Output of a DFT surrogate for real and hypothetical materials (not simulated directly).

- bilayer La2AsI2: ML-r2SCAN+rVV10 (remark: this method failed a lab check) work of separation W_sep 0.205 J/m²
- Sc6RuIr5 (Cmmm): ML-r2SCAN elastic shear modulus 85 GPa
- amorphous Sb41Y37Ta13Al9 oxide: ML-r2SCAN (remark: a learned potential made the glass) formation energy per atom -2.74 eV/atom
- Ba0.5Pb0.5SnO3/SrZr0.75Hf0.25O3 on PrScO3(001): an ML model of a dielectric-dependent hybrid + SOC (remark: this method failed a lab check) valence-band edge of the first layer above that of the second layer 0.51 eV
- Mn₂In (Pnma): ML-r2SCAN elastic shear modulus 38.5 GPa
- amorphous Si65Ti23V12 oxynitride with 11% N: ML-HSE06 (remark: a learned potential made the glass) predicted bandgap energy with band tails included 3.53 eV
- amorphous Co41Ti38Pb21 oxide: ML-r2SCAN with HSE06's shift (remark: a learned potential made the glass; this method failed a lab check) predicted optical gap E_opt from Tauc extrapolation 3.56 eV
- body-centered cubic niobium, dilute Co impurity: ML-r2SCAN solution energy relative to the elemental solute 0.27 eV
- K₂HgO₂(001) (I4/mmm) on Zr₃Te(100) (I4̄): ML-r2SCAN+rVV10 (remark: this method failed a lab check) W_sep 2.64 J/m²
- LuGa₇Al₈As₈P₈ (P1): ML-r2SCAN+rVV10, quasi-harmonic to first order direction-averaged linear expansion coefficient α_L(300 K) computed with the r2SCAN functional 4.6 10⁻⁶/K
- AgZn2GaO4 (I-42m), Li on Zn's site: ML-HSE06 (remark: further charges may be stable) E(0/−) - E_VBM 0.58 eV
- Si₂B₁₁P (Cmc2₁), V_P center, in the growth limit that most favours this defect: ML-r2SCAN with HSE06 band edges (remark: further charges may be stable) defect formation energy at mid-gap 3.98 eV
- Cs₅SnP₃ (P2₁/c), Pᵢ center: ML-HSE06 (remark: further charges may be stable) E(0/−) - E_VBM 0.93 eV
- CaSc₄HfN₆ (C2/m), neutral V_N center, N-rich: ML-r2SCAN formation energy 3.05 eV
- RhZn on amorphous HfO2: ML-r2SCAN (remark: a learned potential made the glass) rigid work of separation 1.31 J/m²
- Ta₂Se₂O₁₁ (P1̄), neutral V_O center, O-rich: ML-r2SCAN formation energy 1.25 eV
- Sc₃MnC₂O₁₀ (Pa3̄): ML-r2SCAN high-frequency dielectric constant ε_∞ (r2SCAN) 3.89
- Mn7O8 (C2/c): ML-r2SCAN predicted energy band gap 0.49 eV
- Ga₂O₃(100) (C2/m) on a BN(100) (F4̄3m) substrate: ML-r2SCAN+rVV10 with HSE06 band edges valence-band edge of the film above that of the substrate -2.61 eV
- SrSe (Fm-3m), (110) surface: ML-RPBE RPBE ΔE_ads(*H) 1.45 eV
- GaGeTe(0001) (R3̄m) on a LaGaO₃(110) (Pnma) substrate: ML-r2SCAN+rVV10 with HSE06 band edges valence-band edge of the film above that of the substrate 2.55 eV
- melt-quenched amorphous silicon-boron-nitrogen-hydrogen (10 at.% Si, 59 at.% B, 12 at.% N and 19 at.% H, 2.760 g/cm3): ML-r2SCAN+rVV10 (remark: a learned potential made the glass) formation energy per atom 0.03 eV/atom
- TiMoZn₄(101̄1) surface (P6/mmm): ML-RPBE RPBE ΔE_ads(*C) 2.00 eV
- Ni alloyed with Au (T = 850 K): ML-r2SCAN segregation free energy at grain boundaries (ΔF_seg) -0.59 eV
- FrFe₅Ge₂O₁₂ (Pbam): ML-r2SCANh E_form -1.80 eV/atom
- GeAl₃N₄ (Cmcm): ML-HSE06 with spin-orbit coupling where it matters, averaged at 300 K, over all directions average hole effective mass (HSE06) 1.19 m0
- ZrAl3 on 4H-SiC(0001): ML-r2SCAN interfacial energy σ 1.87 J/m²
- amorphous Bi42Ba35Si18Zr5 oxide: ML-r2SCAN+rVV10 (remark: a learned potential made the glass) mass density 6.21 g cm⁻³
- melt-quenched amorphous Ge₀.₁₈Sb₀.₂₄Te₀.₅₈: ML-HSE06 (remark: a learned potential made the glass) predicted gap without tail states 1.21 eV
- amorphous SiO₂/HfO₂ with a mixed-oxide dipole layer (50% Na, 50% Ta): ML-r2SCAN (remark: a learned potential made the glass; this method failed a lab check; the HfO2 is largely crystalline) ΔVt -0.982 V
- Pm-3m NiAl(110) on R-3m TlBiTe2(01-12), fit 3: ML-r2SCAN+rVV10 with HSE06 band edges (remark: this method failed a lab check) φ_Bn -0.28 eV
- amorphous SiO₂/HfO₂ with a mixed-oxide dipole layer (50% Be, 50% Ti): ML-r2SCAN (remark: a learned potential made the glass; this method failed a lab check; the HfO2 is largely crystalline) ΔVt 0.030 V